Machine-learning estimates, not calculations

## 4H-SiC [P63mc], B_C substitution paired with a Mg_Si substitution
estimated HSE06 results
remark: shallow levels aren't counted
transition level above valence band (+1/0): 0.43 eV

## argutite (GeO2), B in place of one Ge atom paired with a Be atom occupying a Ge site
estimated HSE06 results
remark: shallow levels aren't counted
-2/-3 thermodynamic level (from VBM): 2.06 eV

## rutile TiO2, iron replacing a titanium atom paired with substitutional magnesium on the titanium sublattice
estimated HSE06 results
remark: shallow levels aren't counted
location of ε(+2/+1) above the valence band edge: 0.26 eV

## ZrSiO4 [I41/amd], Sc_Si substitution next to Ta replacing a Si atom
ML-predicted HSE06 results
remark: shallow levels aren't counted
-1/-2 level, VBM-referenced: 5.81 eV

## α-quartz SiO2, nearest-neighbour configuration of the Zn-on-Si substitution and F at a site normally held by O
estimated HSE06 results
remark: shallow levels aren't counted
0/-1 level, VBM-referenced: 1.51 eV

## zinc-blende InP, Sb at a site normally held by In and a single In vacancy side by side
ML-predicted HSE06 results
remark: shallow levels aren't counted
E(0/-1) − E_VBM: 0.67 eV

## C [Fd-3m], first-neighbour pair formed by the As-on-C substitution and the Cu interstitial
surrogate HSE06 results
remark: shallow levels aren't counted
ε(+2/+1) referenced to the valence band edge: 1.96 eV

## monoclinic HfO2 [P21/c], Ca_Hf-Ca_Hf pair
surrogate HSE06 results
remark: shallow levels aren't counted
transition level for -1/-2 relative to the VBM: 1.1 eV

## wurtzite ZnO, substitutional Nb on the Zn site with a single Ga atom replacing O as its nearest neighbour
estimated HSE06 results
remark: shallow levels aren't counted
thermodynamic charge transition level (+4/+2) from the valence band: 0.45 eV

## cubic ZnTe, yttrium substituting for zinc beside scandium replacing a zinc atom
surrogate HSE06 results
remark: shallow levels aren't counted
ε(+2/0) above the valence band maximum: 1.69 eV

## Hf0.5Zr0.5O2 in hafnia's polar orthorhombic form, with Hf and Zr in alternate (001) planes, Mg_Zr-V_O complex
ML-predicted HSE06 results
remark: shallow levels aren't counted
thermodynamic -2/-4 level above the valence band: 5.45 eV

## BN [F-43m], P_B-N_i complex
ML-HSE06 results
remark: shallow levels aren't counted
0/-1 level relative to the VBM: 4.79 eV